Machine-learning estimates, not calculations

We ran ML-estimated HSE06 on Na on the Al site next to a Li_i interstitial in α-Al2O3 and found that its stabilization energy of the pair in Na_Al(-2) + Li_i(+1) → Na_Al–Li_i(-1) is 1.24 eV. We ran surrogate HSE06 on Ca in place of one Si atom paired with a Be_i interstitial in α-quartz SiO2 and found that its pair binding energy (Ca_Si(-2) + Be_i(+2) → Ca_Si–Be_i(0)) is 4.14 eV. We ran surrogate HSE06 on Cl at an interstitial site and substitutional Si on the Ga site side by side in monoclinic Ga2O3 and found that its binding energy (Fermi level at mid-gap) is -0.39 eV. We ran ML-predicted HSE06 on an interstitial Be atom immediately neighbouring substitutional Se on the As site in zinc-blende GaAs and found that its binding energy in the neutral charge state is 0.3 eV. We ran estimated HSE06 on the nearest-neighbour configuration of Cd substituting for Al and In substituting for Al in wurtzite AlN in P63mc and found that its binding energy associated with Cd_Al(+1) + In_Al(0) → Cd_Al–In_Al(+1) is 0 eV. We ran surrogate HSE06 on the nearest-neighbour pair of the Al-on-Hf substitution and the Be-on-Hf substitution in HfZrO4 in Pc (an ordered alloy) and found that its fixed-charge binding energy for Al_Hf(0) + Be_Hf(+1) → Al_Hf–Be_Hf(+1) is 1.35 eV. When the B_Sc substitutional defect next to Mg on the Sc sublattice in bixbyite Sc2O3 is calculated with estimated HSE06, the binding energy for all-neutral constituents is 0.63 eV. When N at a site normally held by O as a nearest neighbour of substitutional Zn on the Y site in cubic Y2O3 in Ia-3 is calculated with ML-estimated HSE06, the binding energy (positive if they attract) (N_O(+4) + Zn_Y(-1) → N_O–Zn_Y(+3)) is 2.98 eV. When the Li_In-P_In pair in zinc-blende InP is calculated with ML-HSE06, the binding energy (positive if they attract) (Li_In(-1) + P_In(+2) → Li_In–P_In(+1)) is 0.92 eV. When a pair made of a substitutional vanadium impurity at the silicon site and a substitutional scandium impurity at the carbon site in 4H-SiC is calculated with surrogate HSE06, the binding energy (positive if they attract) (Fermi level at the valence band's top) is 0.62 eV. We ran ML-HSE06 on an extra Li atom between lattice sites directly beside a single Se atom replacing N in h-BN in P63/mmc and found that its fixed-charge binding energy (q = +1) is 0.67 eV. We ran ML-predicted HSE06 on a single F atom replacing O and W substituting for Zr on neighbouring sites in monoclinic ZrO2 and found that its pair binding energy for a Fermi level at the conduction band's bottom is 0.39 eV. We ran ML-estimated HSE06 on Lu on Mo's site next to Y on Mo's site in 2H-MoS2 in P63/mmc and found that its neutral complex dissociation energy is 0.12 eV. When Ni at a Zn site next to the Zn vacancy in sphalerite ZnSe is calculated with ML-HSE06, the reaction energy gain for Ni_Zn(0) + v_Zn(-1) → Ni_Zn–v_Zn(-1) is 0.36 eV. We ran ML-estimated HSE06 on a carbon atom at an interstitial site beside nickel at a hafnium site in monoclinic HfO2 and found that its pair binding energy at total charge -5 is -0.18 eV. When the 1NN complex of Mo on the In sublattice with C at an interstitial site in bixbyite In2O3 is calculated with ML-HSE06, the binding energy (positive if they attract) (Mo_In(+2) + C_i(+4) → Mo_In–C_i(+6)) is -2.86 eV. When an O_Si substitution next to an O interstitial in silicon is calculated with ML-predicted HSE06, the complex binding energy, O_Si(0) + O_i(0) → O_Si–O_i(0) is 1.31 eV. When a complex of As at a site normally held by O and As substituting for O at nearest-neighbour separation in wurtzite ZnO in P63mc is calculated with ML-estimated HSE06, the binding energy associated with As_O(0) + As_O(+1) → As_O–As_O(+1) is 1.89 eV. When Zn substituting for Si next to a Li_i interstitial in β-Si3N4 is calculated with estimated HSE06, the binding energy (positive if they attract) (Fermi level at the valence band's top) is 0.45 eV. When the Al_Si-F_i complex in sinoite (Si2N2O) is calculated with ML-HSE06, the binding energy evaluated at mid-gap is -0.52 eV. When a nearest-neighbor pair of a vacant Zn site and Zr substituting for Zn in crystalline InGaZnO4, with Ga and Zn ordered in rows is calculated with ML-predicted HSE06, the binding energy (positive if they attract) (Zr_Zn(+2) + v_Zn(-1) → Zr_Zn–v_Zn(+1)) is 1.32 eV. When substitutional tellurium on the phosphorus sublattice next to tellurium substituting for phosphorus in zinc-blende GaP is calculated with ML-predicted HSE06, the pair binding energy (Te_P(+1) + Te_P(+1) → Te_P–Te_P(+2)) is -0.41 eV. When a Cu_i interstitial beside a Fe_In substitution in CuAu-I ordered InGaAs2 in P-4m2 (an ordered alloy) is calculated with ML-HSE06, the neutral complex dissociation energy is 0.82 eV. We ran estimated HSE06 on a nearest-neighbor pair of Ca at a W site and Ca substituting for W in bulk 2H-WS2 and found that its equilibrium binding energy at mid-gap is 0.47 eV.